Predictions of a model fitted to DFT for possibly hypothetical materials (not calculations):

Calculations on NaSc3Mn2Fe2P3O19 [C2/c] with ML-r²SCAN+U yield a hole effective mass m_h* of 11.4 m₀.